Properties predicted by machine learning (not simulated directly).

* triclinic U3O8(OH)2 [P-1]: ML-DFT-r2SCAN hole mass 4 m_e
* rhombohedral BaCo2(AsO4)2 [R-3], neutral V_Co defect, Co-rich conditions: ML-r2SCAN+U formation energy 4.3 eV
* BaPd2In2 [P4/nmm], (001) surface: an ML model of the study of adsorption in HSE06 (starting from r2SCAN+rVV10's structures) adsorption energy of H by HSE06 -0.2 eV
* orthorhombic Rb2K14Pb3O14 [Immm], V_Rb defect: ML-r2SCAN with HSE06 band edges (remark: further charges may be stable) transition level above valence band (0/-1) 1.2 eV
* orthorhombic Pt3Sb [Pmmn], (010) surface plane: ML-DFT-r2SCAN work function 4.9 eV
* ReTeSCl4 [I-4]: ML-r2SCAN+rVV10 hole mass 18 m_e
* tetragonal Ga2ZrN3 [I4/mmm], (001) surface plane: ML-DFT-r2SCAN work function 3.2 eV
* La2TeI4 [R-3m]: ML-DFT-r2SCAN electronic permittivity 5.1
* amorphous Ta0.9Ga0.1O2.4 deposited on single-layer WS2: ML-r2SCAN with hybrid band edges (remark: a learned potential made the glass; this method failed a lab check) electron barrier 0.7 eV
* Ca3Sn2O6 [C2/c]: ML-DFT-r2SCAN (remark: without LO-TO splitting) highest zone-center phonon frequency 633 cm⁻¹
* hexagonal HfZr2 [P6_3/mmc]: ML-DFT-r2SCAN bulk modulus 98 GPa
* monoclinic Gd2Zn2FeB12Ru [Pm]: ML-DFT-r2SCAN (remark: without LO-TO splitting) highest zone-center phonon frequency 1046 cm⁻¹
* P-3m1 PdTe2 (0001) grown on Pna2_1 BiInO3 (010): ML-r2SCAN+rVV10 (remark: this method failed a lab check) work of separation 0.5 J/m²
* K3Rb2Nb10Fe5Ag10O40 [C2]: ML-DFT-HSE06 electronic permittivity 4.7
* CuAl/amorphous ZrO2 interface, with 2 O/nm² at the interface: ML-DFT-r2SCAN (remark: a learned potential made the glass; this method failed a lab check) effective work function 3.7 eV
* Bi (01-12)/single-layer GaTe contact: ML-r2SCAN+rVV10 unrelaxed work of separation 0.3 J/m²